Surrogate-model predictions

compound & method & remark & work of separation [J m-2] \\
\hline
molybdenum(110)/yttrium iodide (0001) interface & estimated r²SCAN+rVV10 & this method failed a lab check: work of separation & 0.53 \\
Nb3B2(110)/molybdenum phosphide (10-10) interface & estimated r²SCAN+rVV10 & - & 4.56 \\
titanium trialuminide (112)/Y2MoO6(010) interface & estimated r²SCAN+rVV10 & this method failed a lab check: work of separation & 2.18 \\
zirconium ditelluride (0001)/Cu3Al(100) interface & estimated r²SCAN+rVV10 & - & 0.86 \\
lutetium(0001)/6H silicon carbide (0001)A interface & estimated r²SCAN+rVV10 & this method failed a lab check: work of separation & 4.71 \\
R-3m GeSb2Te4(0001) on Pmmm KAuO2(001) & estimated r²SCAN+rVV10 & - & 0.24 \\
P-4m2 AlInP2(100) [zincblende (110)] on Pbcn CaNb2O6(100) & estimated r²SCAN+rVV10 & - & 0.61 \\
Ti2AlN(0001)/hafnium disulfide (0001) interface & estimated r²SCAN+rVV10 & this method failed a lab check: work of separation & 2.35 \\
Im-3m Cs(111) on Fm-3m Al(111) & estimated r²SCAN+rVV10 & - & 0.58 \\
calcium(111)–FeB-type titanium monosilicide (110) interface & estimated r²SCAN+rVV10 & this method has passed no lab check, and failed one on pairs that react & 1.85 \\
V8N(100)/TiRe(110) interface & estimated r²SCAN+rVV10 & - & 6.5 \\
nickel ditelluride (0001)/gallium phosphide (111)B interface & estimated r²SCAN+rVV10 & this method failed a lab check: work of separation & 0.56 \\